Estimated by a model fitted to DFT

Formula	Symmetry	System	Theory	Remark	Result
alpha-quartz SiO2	P3221	vacancy of Si next to interstitial vanadium (V, which isn't a vacancy)	ML-estimated DFT-HSE06	-	E_bind (V_Si[0] + vanadium_i[+2] -> (V_Si-vanadium_i)[+2], positive = bound) 3.24 eV
carbon	Fd-3m, cubic	Hf–Sn defect pair (Hf_C–Sn_C)	estimated DFT-HSE06	-	E_bind (E_F = E_v + E_g/2, positive = bound) -1.21 eV
HfO2	Pca21	Al on Hf's site next to interstitial Na	ML-estimated DFT-HSE06	shallow levels aren't counted	(+1/0) charge transition level above the VBM 0.68 eV
3C-carborundum	-	As–Be defect pair (As_Si–Be_Si)	estimated DFT-HSE06	-	E_bind (neutral pair from neutral constituents, positive = bound) 2.33 eV
diamond cubic Si	Fd-3m	Ti on Si's site next to interstitial F	ML-DFT-HSE06	-	E_bind (neutral pair from neutral constituents, positive = bound) 0.64 eV
BN	F-43m	Sn on B's site next to interstitial F	surrogate DFT-HSE06	shallow levels aren't counted	(+2/+1) charge transition level above the VBM 0.18 eV
gallium monoarsenide	-	In–Si defect pair (In_Ga–Si_As)	surrogate DFT-HSE06	-	E_bind (In_Ga[0] + Si_As[-1] -> (In_Ga-Si_As)[-1], positive = bound) -0.04 eV
beta-gallium sesquioxide	C2/m, monoclinic	Na–H defect pair (Na_Ga–H_i)	estimated DFT-HSE06	-	E_bind (Na_Ga[-1] + H_i[+1] -> (Na_Ga-H_i)[0], positive = bound) 1.12 eV